Estimates from a network trained on simulations for possibly hypothetical materials.

With ML-r²SCAN, we obtain for Np<sub>2</sub>ScNiSnRh [Pnma, No. 62] a total magnetic moment per atom of 0.00 μB/atom.
With ML-r²SCAN, we obtain for Pd<sub>4</sub>Ir<sub>3</sub>Ga [R-3m, No. 166] a total magnetic moment per atom of 0.00 μB/atom.